BiGa7Ti8F48 (space group F-43m) was studied in ML-r2SCAN+U (remark: without LO-TO splitting), where its highest phonon wavenumber at q = 0 (without LO–TO splitting) equals 702 cm-1.
a film of Rh(001) on Hf-ended SrHfO₃(101) was studied in ML-r2SCAN+rVV10 (remark: this method failed a lab check), where its W_sep equals 1.9 J/m².